Estimates for ideal, clean interfaces

| compound | functional | remark | work of separation [J/m²] |
|---|---|---|---|
| tetragonal Ir<sub>3</sub>Si(101)/tetragonal FePt(001) stack | ML-predicted r2SCAN+rVV10 | - | 4.8 |
| cubic TaN(100)/orthorhombic SnS(100) stack | ML-predicted r2SCAN+rVV10 | this method failed a lab check: work of separation | 0.7 |
| cubic Nb<sub>3</sub>Sn(111)/tetragonal TiAl<sub>3</sub>(101) stack | ML-predicted r2SCAN+rVV10 | - | 3.5 |
| tetragonal TaAs(001)/cubic Ta(110) stack | ML-predicted r2SCAN+rVV10 | - | 5.2 |
| cubic NiSi<sub>2</sub>(111)/cubic PtSn<sub>2</sub>(110) stack | ML-predicted r2SCAN+rVV10 | - | 1.6 |
| hexagonal Re(10-10)/tetragonal ZnSnAs<sub>2</sub>(110) stack | ML-predicted r2SCAN+rVV10 | this method failed a lab check: work of separation | 2.5 |
| Re(0001) on a MgF<sub>2</sub>(100) (rutile structure) substrate | ML-predicted r2SCAN+rVV10 | this method failed a lab check: a work of adhesion's change between two substrates | 0.5 |
| tetragonal Hf<sub>2</sub>Si(211)/cubic LiTl(110) stack | ML-predicted r2SCAN+rVV10 | - | 2 |
| cubic TbZn(100)/hexagonal AlTi<sub>4</sub>N<sub>3</sub>(0001) stack | ML-predicted r2SCAN+rVV10 | - | 3.7 |
| cubic TiRe(110)/cubic VRh<sub>3</sub>(110) stack | ML-predicted r2SCAN+rVV10 | - | 5.1 |
| tetragonal CuMnAs(100)/cubic MgS(100) stack | ML-predicted r2SCAN+rVV10 | this method failed a lab check: work of separation | 0.6 |
| orthorhombic Sr<sub>2</sub>Si(010)/tetragonal LaCuOSe(101) stack | ML-predicted r2SCAN+rVV10 | - | 1.3 |
| Fm-3m TiN(100) on I4/mmm HfH2(112) | ML-predicted r2SCAN+rVV10 | - | 2.1 |
| Fm-3m Ca(111) on Pnma ZrPtGe(001) | ML-predicted r2SCAN+rVV10 | - | 2.8 |
| hexagonal MoP(10-10)/tetragonal CuInTe<sub>2</sub>(001) stack | ML-predicted r2SCAN+rVV10 | this method failed a lab check: work of separation | 1 |
| hexagonal WC(11-20)/tetragonal TiAlN<sub>2</sub>(110) [rock salt (100)] stack | ML-predicted r2SCAN+rVV10 | - | 2.5 |
| trigonal GeO<sub>2</sub>(10-11)/cubic BaF<sub>2</sub>(110) stack | ML-predicted r2SCAN+rVV10 | - | 0.9 |
| Nb(110) on an In<sub>2</sub>O<sub>3</sub>(110) (bixbyite structure) substrate | ML-predicted r2SCAN+rVV10 | this method failed a lab check: a work of adhesion's change between two substrates | 3.3 |
| cubic Mo<sub>3</sub>Si(100)/cubic TiN(100) stack | ML-predicted r2SCAN+rVV10 | - | 2.4 |
| tetragonal Na<sub>4</sub>OI<sub>2</sub>(001)/orthorhombic As<sub>2</sub>SO<sub>6</sub>(001) stack | ML-predicted r2SCAN+rVV10 | - | 0.3 |
| hexagonal NbN(10-11)/cubic NiSi<sub>2</sub>(111) stack | ML-predicted r2SCAN+rVV10 | - | 3.1 |
| cubic VIr<sub>3</sub>(100)/cubic Au(110) stack | ML-predicted r2SCAN+rVV10 | - | 3.9 |
| cubic NiSi<sub>2</sub>(110)/tetragonal CuGaS<sub>2</sub>(101) stack | ML-predicted r2SCAN+rVV10 | this method failed a lab check: work of separation | 1.1 |
| hexagonal FeSn(20-21)/hexagonal Ti<sub>2</sub>AlN(0001) stack | ML-predicted r2SCAN+rVV10 | - | 3.6 |
| tetragonal Ta<sub>2</sub>Si(112)/hexagonal Zr(0001) stack | ML-predicted r2SCAN+rVV10 | - | 4.3 |
| Pm-3m PrMg(111) on I4/mcm CoSn2(100) | ML-predicted r2SCAN+rVV10 | - | 2.5 |
| orthorhombic CdP<sub>2</sub>(100)/monoclinic Mg<sub>3</sub>P<sub>2</sub>O<sub>8</sub>(011) stack | ML-predicted r2SCAN+rVV10 | - | 0.4 |
| Zr(0001) on a NiGe(111) (MnP structure) substrate | ML-predicted r2SCAN+rVV10 | this method has passed no lab check, and failed one on pairs that react | 3.7 |
| tetragonal In(101)/hexagonal ZrNi<sub>3</sub>(0001) stack | ML-predicted r2SCAN+rVV10 | - | 2.8 |
| cubic Nb<sub>3</sub>Te(111)/tetragonal BaSe<sub>3</sub>(100) stack | ML-predicted r2SCAN+rVV10 | this method failed a lab check: work of separation | 3.3 |
| Pnma PdGe(101) on P4/mmm FePt(101) | ML-predicted r2SCAN+rVV10 | - | 3.2 |
| cubic FeRh(110)/cubic ZrRu(110) stack | ML-predicted r2SCAN+rVV10 | - | 4 |